Predictions of a model fitted to DFT for materials that may not exist (not calculations)

Au<sub>3</sub>Cu/F-terminated diamond(110) contact
functional: ML-r2SCAN with HSE06 band edges
remark: this method failed a lab check
E<sub>F</sub> − E<sub>v</sub> at the interface: 4.24 eV

Ba3Zn2Al3 (Cmcm)
functional: ML-DFT (r2SCAN)
bulk resistivity times mean free path along the axis where the product is largest: 53 ×10⁻¹⁶ Ω m²

La4Sc4SnGeS6 (P31m)
functional: ML-DFT (r2SCAN)
σ<sub>abs</sub>/V for a small spherical nanoparticle in water at λ = 400–700 nm: 20.0 μm²/μm³

RuAl<sub>2</sub>(001) on HfSiO<sub>4</sub>(100)
functional: ML-r2SCAN+rVV10
interface dipole: 0.43 eV